ML estimates for known or invented materials:

Within ML-r2SCAN+rVV10, the cadmium iodide CdI₂ in Pnma is found to have a vibrational free energy at 50 K of 11.6 meV atom⁻¹. Within ML-r2SCAN meta-GGA, KTmW2O8 in C2/c is found to have a vibrational free energy at 50 K of 68.3 meV atom⁻¹. Within ML-r2SCAN meta-GGA, the cobalt indium telluride Co₃In₂Te₂ in R3̄m is found to have a vibrational free energy at 50 K of 25.4 meV atom⁻¹. the manganese aluminum chromium oxide MnAlCrO₄ in C2 was studied in ML-r2SCAN+U, where its vibrational free energy at 50 K equals 77.2 meV atom⁻¹. Within ML-r2SCAN+rVV10, the cesium tantalum bromide Cs₂Ta₃Br₉ in C2/m is found to have a vibrational free energy at 50 K of 20.8 meV atom⁻¹. Within ML-r2SCAN+rVV10, the cobalt aluminum boride CoAlB in Pmmm is found to have a vibrational free energy at 50 K of 68.6 meV atom⁻¹. Within ML-r2SCAN+rVV10, the calcium nitride Ca₂N in R3̄m is found to have a vibrational free energy at 50 K of 47.0 meV atom⁻¹. Within ML-r2SCAN meta-GGA, TaRu₇ intermetallic in P6̄m2 is found to have a vibrational free energy at 50 K of 32.4 meV atom⁻¹. Within ML-r2SCAN+rVV10, La₄SbS₂Se in P2/m is found to have a vibrational free energy at 50 K of 24.8 meV atom⁻¹. Within ML-r2SCAN+rVV10, YZnO₂F in P4mm is found to have a vibrational free energy at 50 K of 54.8 meV atom⁻¹. Within ML-r2SCAN+rVV10, KCl5 in Cm is found to have a vibrational free energy at 50 K of 26.9 meV atom⁻¹. Within ML-r2SCAN meta-GGA, the actinium zirconium oxide Ac₄Zr₂O₉ in P3̄m1 is found to have a vibrational free energy at 50 K of 48.6 meV atom⁻¹. Within ML-r2SCAN meta-GGA, La2SnO4 in P31 is found to have a vibrational free energy at 50 K of 46.2 meV atom⁻¹. SbTe2AsSe in R3 was studied in ML-r2SCAN+rVV10, where its vibrational free energy at 50 K equals 17.2 meV atom⁻¹. the sodium cerium tungsten nitride Na₃Ce₃WN₆ in R3 was studied in ML-r2SCAN meta-GGA, where its vibrational free energy at 50 K equals 49.8 meV atom⁻¹. Within ML-r2SCAN meta-GGA, HoMoO4Cl in P21/c is found to have a vibrational free energy at 50 K of 62.6 meV atom⁻¹. Within ML-r2SCAN meta-GGA, the strontium gallium nitride Sr₃GaN₃ in P6₃/m is found to have a vibrational free energy at 50 K of 47.4 meV atom⁻¹. Cu2MgGeTe2S2 in P21 was studied in ML-r2SCAN meta-GGA, where its vibrational free energy at 50 K equals 31.1 meV atom⁻¹. the aluminum titanium molybdenum nitride Al₃TiMo₆N₁₂ in P312 was studied in ML-r2SCAN meta-GGA, where its vibrational free energy at 50 K equals 85.3 meV atom⁻¹. Within ML-r2SCAN+rVV10, the bismuth selenide BiSe in P3̄m1 is found to have a vibrational free energy at 50 K of 15.7 meV atom⁻¹. the radium nickel fluoride RaNiF₄ in P4/mmm was studied in ML-r2SCAN meta-GGA, where its vibrational free energy at 50 K equals 41.1 meV atom⁻¹. Within ML-r2SCAN+rVV10, the copper chromium zirconium sulfide CuCrZrS₄ in P4₁22 is found to have a vibrational free energy at 50 K of 41.3 meV atom⁻¹. Within ML-r2SCAN+rVV10, the bismuth telluride BiTe in P3̄m1 is found to have a vibrational free energy at 50 K of 12.5 meV atom⁻¹. Within ML-r2SCAN+U, the magnesium iron tantalum oxide MgFeTa₂O₇ in P2/m is found to have a vibrational free energy at 50 K of 68.7 meV atom⁻¹.